## SiBiSe3 [R-3], neutral Si vacancy, Si-rich limit
ML-r²SCAN+rVV10 results
change of net moment: -0.01 μB

## Zr2TiNbGe2 (zirconium titanium niobium germanide) [P4/nmm], neutral Zr vacancy, Zr-rich limit
ML-DFT (r2SCAN) results
change of net moment: 0.00 μB

## Mg2Rh5AlP2 (magnesium rhodium aluminum phosphide) [P4/mbm], neutral Al vacancy, Al-rich limit
ML-DFT (r2SCAN) results
change of net moment: 0.00 μB

## BaZnSi3O8 [Pbam], neutral Zn vacancy, Zn-rich
ML-DFT (r2SCAN) results
change of net moment: 1.59 μB

## YRe3O12 (yttrium rhenium oxide) [P63/m], neutral Re vacancy, Re-rich limit
ML-DFT (r2SCAN) results
change of net moment: 1.04 μB

## Ba2CaAs4IrO12 [P-1], neutral Ir vacancy, Ir-rich limit
ML-DFT (r2SCAN) results
change of net moment: 1.85 μB

## NiBe (nickel beryllide) [Cmcm], neutral Ni vacancy, Ni-rich limit
ML-DFT (r2SCAN) results
change of net moment: 0.00 μB

## Ba2Cr3Pt2O2 (barium chromium platinum oxide) [I4/mmm], neutral Ba vacancy, Ba-rich limit
ML-DFT (r2SCAN) results
change of net moment: 0.03 μB

## Ca4Ta2O9 [P21/c], neutral O vacancy, O-rich
ML-DFT (r2SCAN) results
change of net moment: 0.00 μB

## La2UNi2SeO9 [Pmc21], neutral Ni vacancy, Ni-rich limit
ML-DFT (r2SCAN) results
change of net moment: 1.27 μB

## ZrNi2O (zirconium nickel oxide) [Cmmm], neutral O vacancy, O-rich limit
ML-DFT (r2SCAN) results
change of net moment: 0.01 μB

## CaPt2Mn2 [P21/c], neutral Mn vacancy, Mn-rich
ML-DFT (r2SCAN) results
change of net moment: 4.75 μB

## Ni2As (nickel arsenide) [Pnma], neutral Ni vacancy, Ni-rich limit
ML-DFT (r2SCAN) results
change of net moment: 0.00 μB

## Co2SnSi2 (cobalt tin silicide) [P-3m1], neutral Sn vacancy, Sn-rich limit
ML-DFT (r2SCAN) results
change of net moment: -0.01 μB

## YMgZr4N4 [P-4m2], neutral Zr vacancy, Zr-rich
ML-DFT (r2SCAN) results
change of net moment: -0.01 μB

## Ag2Cu2O3 (silver copper oxide) [I41/amd], neutral O vacancy, O-rich limit
ML-DFT (r2SCAN) results
change of net moment: 0.00 μB